Surrogate-model predictions

{"formula": "face-centered cubic aluminum(111) on tetragonal tungsten monoboride (001)", "xc": "ML-r²SCAN+rVV10", "W_sep [J/m2]": 3.15}
{"formula": "hexagonal carbon(0001) on 413 MAX phase AlTi4N3(0001)", "xc": "ML-r²SCAN+rVV10", "W_sep [J/m2]": 2.14}
{"formula": "rhombohedral bismuth(0001) on α-V3S(110)", "xc": "ML-r²SCAN+rVV10", "W_sep [J/m2]": 1.17}
{"formula": "wurtzite-derived Mg2PN3(100) on trigonal barium antimonate (11-20)", "xc": "ML-r²SCAN+rVV10", "W_sep [J/m2]": 1.49}